- BiMgO₆SiY (P2₁): ML-HSE estimated E_g 4.66 eV
- 6H-Ba₃NdO₉Ru₂: ML-HSE (remark: 4f levels left out) estimated E_g 1.62 eV
- O₁₂SeTe₃ (P1̄): ML-HSE estimated E_g 2.52 eV
- Ga6Sb5Se6 (P2): ML-G0W0 with spin-orbit coupling estimated E_g 1.31 eV
- GeInNaSe₄ (P4₁22): ML-HSE estimated E_g 1.54 eV
- AlCa₂LiMg₂N₄ (Pbca): ML-HSE estimated E_g 3.58 eV
- MgPbZnF6 (P42nm): ML-HSE estimated E_g 6.07 eV
- CaK₂O₄Zn₂ (C2/m): ML-HSE estimated E_g 3.58 eV
- Be₃CCdO₁₁V₂ (C2/m): ML-HSE estimated E_g 4.39 eV
- Ba₆N₃Te (P2₁/m): ML-HSE estimated E_g 0.00 eV
- Bi₂Mg₁₄Mn₄Se₂₁ (R3̄m): ML-HSE estimated E_g 1.60 eV
- Cl₁₇K₃Pb₅Th (P1): ML-HSE estimated E_g 4.63 eV